Surrogate-model predictions

α-Al2O3, Si replacing Al complexed with W replacing Al (SiAl–WAl) / surrogate HSE06 / binding energy (Si_Al[−] + W_Al[−] ⇌ (Si_Al-W_Al)[2−], > 0 is attractive) 1.29 eV
h-BN, Ge replacing B complexed with Ta replacing B (GeB–TaB) / estimated HSE06 / binding energy (Ge_B[+] + Ta_B[2+] ⇌ (Ge_B-Ta_B)[3+], > 0 is attractive) -1.48 eV